Approximate values from a learned model

With ML-r2SCAN with HSE06 band edges, we obtain for a substitutional Nb impurity at the Si site (NbSi) in BeSiAsP (I212121) (remark: further charges may be stable) a (-/0) acceptor level above the valence band of 1.31 eV.

Calculations on bilayer ZnBi2S4 with ML-r2SCAN+rVV10 (remark: this method failed a lab check) yield an interfacial work of separation of 0.406 J m-2.

Calculations on a neutral Co vacancy (VCo) in CoRhSi (Pnma) (Co-rich) with ML-r2SCAN yield an E_f of 0.87 eV.

With ML-r2SCAN, we obtain for Bi2GeF8 (C2/m) a CBM effective mass of 1.16 mₑ.

With ML-r2SCAN, we obtain for HoV4Cu (F-43m) a bare plasma frequency ωpl of 2.43 eV.

With ML-r2SCAN, we obtain for Pd2Si3Te3 (R-3) an estimated electronic band gap of 0.00 eV.

With ML-r2SCAN, we obtain for Li in Cu at 450 K a GB segregation free energy of -0.26 eV.

Calculations on a Nb3Re electrode on a-SiO2 with ML-r2SCAN (remark: a learned potential made the glass; this method failed a lab check) yield an EWF of 3.90 eV.

With ML-r2SCAN, we obtain for amorphous Zr77Ta12Y6Al5 oxide (remark: a learned potential made the glass) a static relative permittivity of 22.6.

With ML-r2SCAN, we obtain for the (001) surface of HfSnPt2C2O12 (P1) (from the bulk band edges) an IP of 7.56 eV.

Calculations on Zr4N3 (C2/m) with ML-r2SCAN yield a shear modulus of elasticity of 117 GPa.

Calculations on the (100) surface of Bi2CuCoO6 (P21/m) (from the bulk band edges) with ML-HSE06 yield an IP of 5.61 eV.

With ML-HSE06, we obtain for the (01-12) surface of MgPTe3 (R-3) (from the bulk band edges) an IP of 5.75 eV.

Calculations on amorphous As0.8La0.2O2.3 on 3C-SiC with ML-r2SCAN with hybrid band edges (remark: a learned potential made the glass; this method failed a lab check) yield a CBO (insulator minus the semiconductor) of 1.44 eV.

With ML-r2SCAN+U, we obtain for HgWO3F2 (P21/m) an estimated electronic band gap of 3.61 eV.

Calculations on the (110) surface of CdInAlS4 (I-4) with ML-r2SCAN+rVV10 yield a γ_surf of 0.74 J m-2.